Formula	Symmetry	Theory	Remark	Predicted bandgap energy [eV]
Fr2Rb4Tl3In3F18	I41/amd	ML-HSE	-	5.43
YPt3O6	Cmmm	ML-HSE	-	0.10
CrIrS4	Pmmm	ML-HSE	-	0.00
Mg16OTe8Se7	I-4	ML-HSEsol	-	2.74
CaBiIn2O6	R3	ML-HSE	-	0.86
Li2Pd(OH)6	P-3	ML-HSE	-	3.91
RbCd(NO3)Cl2	P63/mmc	ML-HSE	-	5.21
Rb4NaLi3Tm2Cl14	Fm-3m	ML-HSE	4f levels left out	6.45